| formula | symmetry | method | remark | result |
|---|---|---|---|---|
| largely disordered Au3Mn deposited on a-Al2O3, with 4.5 interfacial O atoms per nm² | - | ML-r²SCAN | a learned potential made the glass | unrelaxed work of separation 2.33 J/m² |
| Fr6SCl4 | Cmcm, No. 63 | ML-r²SCAN+rVV10 | - | hole mass 5.3 m_e |
| La3ZrIn12 | P4/mmm, No. 123 | ML-r²SCAN | - | plasma frequency 4.79 eV |
| Ti10Hg7N6 | P-6m2, No. 187 | ML-r²SCAN | - | bulk modulus 138 GPa |
| NiRuZnGa | F-43m, No. 216 | ML-PBEsol | - | phonon-limited resistivity at 300 K 5.3 μΩ cm |
| MgNi2Sb | Fm-3m | ML-r²SCAN | - | bulk modulus 126 GPa |
| 1L GaSe supported on Co(10-10) | - | ML-r²SCAN+rVV10 | - | unrelaxed work of separation 0.79 J/m² |
| V3Si–β-Ga2O3(100) interface | - | ML-r²SCAN with HSE06 band edges | this method failed a lab check | electron barrier 0.22 eV |